Estimated by a model fitted to DFT

C2/m NbSb₂ (201̄) covered by Im3̄m Ra (100) / ML-predicted r2SCAN+rVV10 / W_sep: 1.33 J/m2
Pm3̄m MgPd (110) covered by Fm3̄m YSe (100) / ML-predicted r2SCAN+rVV10 / W_sep: 1.26 J/m2
Fm3̄m Na₂S (110) covered by P6₃/mmc Nb₂AlC (101̄0) / ML-predicted r2SCAN+rVV10 (remark: this method failed a lab check: work of separation) / W_sep: 0.97 J/m2
Fd3̄m LaPt₂ (111) covered by Pm3̄m TaIr₃ (100) / ML-predicted r2SCAN+rVV10 / W_sep: 4.18 J/m2
Fm3̄m Co₂MnGa (110) covered by Pm3̄m Pd₃Sn (111) / ML-predicted r2SCAN+rVV10 / W_sep: 3.45 J/m2
Ru (0001)/SnO2-terminated cubic perovskite-type BaSnO₃ (001) / ML-predicted r2SCAN+rVV10 (remark: this method failed a lab check: a work of adhesion's change between two substrates) / W_sep: 2.05 J/m2
Cmcm YGe₃ (010) covered by Fm3̄m Co₂MnSi (110) / ML-predicted r2SCAN+rVV10 / W_sep: 3.35 J/m2
Im3̄m Mo (110) covered by P6/mmm NbAu₂ (101̄0) / ML-predicted r2SCAN+rVV10 / W_sep: 4.88 J/m2
P6₃/mmc Ti (0001) covered by P6₃/mmc Pr (0001) / ML-predicted r2SCAN+rVV10 / W_sep: 2.74 J/m2
P6₃/m LaBr₃ (101̄0) covered by Pm3̄m ZrRu (110) / ML-predicted r2SCAN+rVV10 (remark: this method failed a lab check: work of separation) / W_sep: 0.72 J/m2
Pm3̄m TmIn₃ (110) covered by Im3̄m W (100) / ML-predicted r2SCAN+rVV10 / W_sep: 3.34 J/m2
Fm3̄m CaTe (100) covered by I4/mmm TaNi₂ (110) / ML-predicted r2SCAN+rVV10 (remark: this method failed a lab check: work of separation) / W_sep: 1.22 J/m2
Fddd TiSi₂ (111) covered by Pm3̄m LaCd (111) / ML-predicted r2SCAN+rVV10 / W_sep: 2.53 J/m2
Ir (111)/Ti-terminated aluminium diboride-type TiB₂ (0001) / ML-predicted r2SCAN+rVV10 (remark: this method has passed no lab check, and failed one on pairs that react) / W_sep: 6.51 J/m2
Pm3̄m Cu₃Au (100) covered by Pnma Ni₂Si (001) / ML-predicted r2SCAN+rVV10 / W_sep: 3.43 J/m2
Rh (111)/rutile-type ZnF₂ (100) / ML-predicted r2SCAN+rVV10 (remark: this method has passed no lab check, and failed one on pairs that react) / W_sep: 0.64 J/m2
P4/mmm Ba₂Nb₅O₉ (001) covered by I4₁md NbAs (001) / ML-predicted r2SCAN+rVV10 / W_sep: 2.5 J/m2
R-3m PtCoO2(0001) on P-6m2 GaSe(0001) / ML-predicted r2SCAN+rVV10 (remark: this method failed a lab check: work of separation) / W_sep: 2.08 J/m2
Pm3̄m NbRh₃ (100) covered by I4̄3d Cu₁₅Si₄ (110) / ML-predicted r2SCAN+rVV10 / W_sep: 4.2 J/m2
Fm3̄m NbC (100) covered by Pm3̄m HoTl (100) / ML-predicted r2SCAN+rVV10 / W_sep: 2.57 J/m2
Pm3̄m HoMg (100) covered by Fd3̄m MgCu₂ (100) / ML-predicted r2SCAN+rVV10 / W_sep: 2.69 J/m2
Pm-3m CoAl(110) on P63mc InN(11-20) / ML-predicted r2SCAN+rVV10 (remark: this method failed a lab check: work of separation) / W_sep: 2.27 J/m2
P6̄m2 GaSe (0001) covered by P3₁21 IrGe₄ (101̄1) / ML-predicted r2SCAN+rVV10 (remark: this method failed a lab check: work of separation) / W_sep: 0.26 J/m2
I4/mmm TiAl3(112) on I41md NbP(001) / ML-predicted r2SCAN+rVV10 / W_sep: 4.05 J/m2